Estimates for ideal, clean interfaces

Formula & Theory & Remark & Work of separation W$_{sep}$ [J m-2] \\
\hline
film of cubic Laves phase YPt$_{2}$(100) on cubic CuBr(100) & surrogate r²SCAN+rVV10 & this method failed a lab check: work of separation & 1.89 \\